Estimates from a network trained on simulations for possibly hypothetical materials.

RuSiF<sub>6</sub> in P-1 | ML-r2SCAN+rVV10 | cohesive energy with spin-orbit coupling 4.7 eV/atom
Y2IrSn3 in Cm | ML-r2SCAN | cohesive energy with spin-orbit coupling 4.6 eV/atom
PdNiNPt in I-4m2 | ML-r2SCAN | cohesive energy with spin-orbit coupling 4.5 eV/atom
La<sub>6</sub>Bi<sub>3</sub>SSe<sub>2</sub> in C2/m | ML-r2SCAN+rVV10 | cohesive energy with spin-orbit coupling 5.1 eV/atom
Ba10La5Zn6Cu4Pd5 in P21/m | ML-r2SCAN | cohesive energy with spin-orbit coupling 3.2 eV/atom
Mg3InCu4Si2Au10 in P3m1 | ML-r2SCAN | cohesive energy with spin-orbit coupling 3.6 eV/atom
CaRhIrGa<sub>2</sub> in P-1 | ML-r2SCAN | cohesive energy with spin-orbit coupling 4.5 eV/atom
RhNb<sub>3</sub>Te<sub>6</sub> in R-3 | ML-r2SCAN | cohesive energy with spin-orbit coupling 4.2 eV/atom
Ni<sub>3</sub>As<sub>2</sub> in R-3m | ML-r2SCAN | cohesive energy with spin-orbit coupling 4.1 eV/atom
IrAgB in Fdd2 | ML-r2SCAN | cohesive energy with spin-orbit coupling 5.3 eV/atom
NaMoTaO6 in C2 | ML-r2SCAN | cohesive energy with spin-orbit coupling 6.0 eV/atom
Hf<sub>3</sub>TiAl<sub>3</sub>NiIr<sub>2</sub> in F-43m | ML-r2SCAN | cohesive energy with spin-orbit coupling 5.9 eV/atom
CuSbBO<sub>5</sub> in C2/c | ML-r2SCAN | cohesive energy with spin-orbit coupling 4.9 eV/atom
Y<sub>2</sub>TaVGaSe<sub>3</sub> in C2 | ML-r2SCAN+rVV10 | cohesive energy with spin-orbit coupling 5.3 eV/atom
Mo<sub>4</sub>AsSeS<sub>2</sub> in P2/m | ML-r2SCAN+rVV10 | cohesive energy with spin-orbit coupling 4.9 eV/atom
YHfAl in P-6 | ML-r2SCAN | cohesive energy with spin-orbit coupling 4.8 eV/atom
AuAs2 in Pnnm | ML-r2SCAN | cohesive energy with spin-orbit coupling 3.1 eV/atom
La<sub>3</sub>Co<sub>2</sub>Si<sub>9</sub>Mo<sub>2</sub>P<sub>3</sub> in P4mm | ML-r2SCAN | cohesive energy with spin-orbit coupling 5.1 eV/atom
ZnPt<sub>2</sub> in Cmcm | ML-r2SCAN | cohesive energy with spin-orbit coupling 4.4 eV/atom
PbVO<sub>2</sub>(AsO<sub>4</sub>) in P2<sub>1</sub>/c | ML-r2SCAN | cohesive energy with spin-orbit coupling 4.7 eV/atom
Rb<sub>2</sub>TlAu<sub>3</sub>As<sub>2</sub> in R-3m | ML-r2SCAN+rVV10 | cohesive energy with spin-orbit coupling 3.0 eV/atom
BaGeS2 in P21/c | ML-r2SCAN+rVV10 | cohesive energy with spin-orbit coupling 4.5 eV/atom
Ti2IrGa8 in P4/mmm | ML-r2SCAN | cohesive energy with spin-orbit coupling 3.8 eV/atom
Rb<sub>2</sub>NbI<sub>4</sub>Cl<sub>2</sub> in C2/m | ML-r2SCAN+rVV10 | cohesive energy with spin-orbit coupling 3.1 eV/atom